Machine-learning estimates, not calculations

Formula, Method, Remark, Work of separation [J/m²]
cubic Ca(100)/MoSi2-type OsAl2(110) stack, surrogate r²SCAN+rVV10, this method failed a lab check: work of separation, 2.23
orthorhombic FeAl6(001)/cubic Ge(110) stack, surrogate r²SCAN+rVV10, this method failed a lab check: work of separation, 1.8
Pbcn W2C(101) on P63/mmc Pt2Si3(0001), surrogate r²SCAN+rVV10, -, 3.94
tetragonal MnAl(001)/tetragonal MgH2(100) stack, surrogate r²SCAN+rVV10, this method failed a lab check: work of separation, 1.48